compound, symmetry, system, method, lattice thermal diffusivity [mm²/s]
TlMnAlO5, Pbam, at 300 K, ML-r²SCAN+U, 3.26
tetragonal Tl2HgSnSe4, "I-42m, #121", temp. 300 K, ML-r²SCAN+rVV10, 0.293